Machine-learning estimates, not calculations

Within ML-predicted r2SCAN+rVV10, Ag2BaSnS4(010) [I222] with a manganese telluride (10-10) [P63/mmc] overlayer is found to have a work of separation of 0.82 J m⁻².

titanium carbide (100) [Fm-3m] with a Pt2Ge(10-10) [P-62m] overlayer was studied in ML-predicted r2SCAN+rVV10, where its work of separation equals 3.05 J m⁻².

hafnium oxide (100) [P42/nmc] with a Sr3SnO(100) [Pm-3m] overlayer was studied in ML-predicted r2SCAN+rVV10 (remark: this method failed a lab check: work of separation), where its work of separation equals 1.68 J m⁻².

Within ML-predicted r2SCAN+rVV10, potassium chloride (100) [Fm-3m] with a tantalum(100) [Im-3m] overlayer (remark: this method failed a lab check: work of separation) is found to have a work of separation of 0.43 J m⁻².

I4/mmm In(001) on I-4 Cu2ZnGeTe4(100) was studied in ML-predicted r2SCAN+rVV10 (remark: this method failed a lab check: work of separation), where its work of separation equals 0.9 J m⁻².

Within ML-predicted r2SCAN+rVV10, Pd3B(001) [Pnma] with a VRh3(100) [Pm-3m] overlayer is found to have a work of separation of 4.11 J m⁻².

Within ML-predicted r2SCAN+rVV10, ZrIr3(111) [Pm-3m] with a SrAg5(0001) [P6/mmm] overlayer is found to have a work of separation of 2.98 J m⁻².

Within ML-predicted r2SCAN+rVV10, P63/mmc Tl(10-10) on Fm-3m Fe3Al(100) is found to have a work of separation of 1.98 J m⁻².

lanthanum hexaboride (111) [Pm-3m] with a titanium silicon carbide (0001) [P63/mmc] overlayer was studied in ML-predicted r2SCAN+rVV10, where its work of separation equals 3.9 J m⁻².

P63/mmc Tc(10-11) on Pm-3m TbMg(110) was studied in ML-predicted r2SCAN+rVV10, where its work of separation equals 3.37 J m⁻².

Rh(001) on B-ended TaB2(0001) (aluminium diboride structure) was studied in ML-predicted r2SCAN+rVV10 (remark: this method has passed no lab check, and failed one on pairs that react), where its work of separation equals 4.89 J m⁻².

hafnium pentatelluride (010) [Cmcm] with a HoHg(100) [Pm-3m] overlayer was studied in ML-predicted r2SCAN+rVV10, where its work of separation equals 2.34 J m⁻².

Within ML-predicted r2SCAN+rVV10, P4/mmm K2PdCl4(001) on Cmcm CaSO4(010) is found to have a work of separation of 0.23 J m⁻².

Within ML-predicted r2SCAN+rVV10, rhodium(111) deposited on molybdenum diboride (10−14) (remark: this method has passed no lab check, and failed one on pairs that react) is found to have a work of separation of 4.34 J m⁻².

P42/mnm RuO2(100) on I-42m Zr3GeO8(101) was studied in ML-predicted r2SCAN+rVV10 (remark: this method failed a lab check: work of separation), where its work of separation equals 1.75 J m⁻².

Within ML-predicted r2SCAN+rVV10, beryllium selenide (110) [F-43m] with a titanium diboride (10-12) [P6/mmm] overlayer (remark: this method failed a lab check: work of separation) is found to have a work of separation of 1.63 J m⁻².

indium monoselenide (0001) [R3m] with a Mo3Te4(11-20) [R-3] overlayer was studied in ML-predicted r2SCAN+rVV10 (remark: this method failed a lab check: work of separation), where its work of separation equals 0.19 J m⁻².

chromium aluminum carbide (0001) [P63/mmc] with a Co2FeSi(100) [Fm-3m] overlayer was studied in ML-predicted r2SCAN+rVV10, where its work of separation equals 5.25 J m⁻².

Within ML-predicted r2SCAN+rVV10, lead(II) oxide (100) [Pbcm] with a copper(111) [Fm-3m] overlayer (remark: this method failed a lab check: work of separation) is found to have a work of separation of 0.78 J m⁻².

Within ML-predicted r2SCAN+rVV10, Cr(110) on WSi2(101) (molybdenum disilicide structure) (remark: this method has passed no lab check, and failed one on pairs that react) is found to have a work of separation of 4.06 J m⁻².

P42/mnm MoO2(101) on P-6m2 MoC(11-20) was studied in ML-predicted r2SCAN+rVV10, where its work of separation equals 3.65 J m⁻².

Ba2PdF6(100) [Cmce] with a tin monoxide (001) [P4/nmm] overlayer was studied in ML-predicted r2SCAN+rVV10, where its work of separation equals 0.29 J m⁻².

Within ML-predicted r2SCAN+rVV10, rubidium bromide (100) [Fm-3m] with a divanadium carbide (110) [Pbcn] overlayer (remark: this method failed a lab check: work of separation) is found to have a work of separation of 0.69 J m⁻².

Within ML-predicted r2SCAN+rVV10, platinum ditelluride (0001) [P-3m1] with a TiIr3(111) [Pm-3m] overlayer is found to have a work of separation of 2.04 J m⁻².

SrZrN2(10-14) [R-3m] with a niobium tetratelluride (100) [P4/mcc] overlayer was studied in ML-predicted r2SCAN+rVV10 (remark: this method failed a lab check: work of separation), where its work of separation equals 0.81 J m⁻².

Within ML-predicted r2SCAN+rVV10, CuAu3(111) [Pm-3m] with a cobalt(0001) [P63/mmc] overlayer is found to have a work of separation of 3.15 J m⁻².

MgCu2(100) [Fd-3m] with a tungsten disilicide (001) [I4/mmm] overlayer was studied in ML-predicted r2SCAN+rVV10, where its work of separation equals 2.97 J m⁻².

sodium(110) deposited on beryllium aluminate (100) was studied in ML-predicted r2SCAN+rVV10 (remark: this method failed a lab check: a work of adhesion's change between two substrates), where its work of separation equals 1.24 J m⁻².

Within ML-predicted r2SCAN+rVV10, zinc sulfide (10-10) [P63mc] with a barium fluoride (111) [Fm-3m] overlayer is found to have a work of separation of 0.45 J m⁻².

Pm-3m NdB6(111) on P42/mmc PtS(110) was studied in ML-predicted r2SCAN+rVV10 (remark: this method failed a lab check: work of separation), where its work of separation equals 1.85 J m⁻².

zinc(10-10) [P63/mmc] with a palladium diantimonide (111) [Pa-3] overlayer was studied in ML-predicted r2SCAN+rVV10, where its work of separation equals 1.98 J m⁻².

Within ML-predicted r2SCAN+rVV10, Cu3Au(111) deposited on lanthanum indate (100) (remark: this method failed a lab check: a work of adhesion's change between two substrates) is found to have a work of separation of 1.26 J m⁻².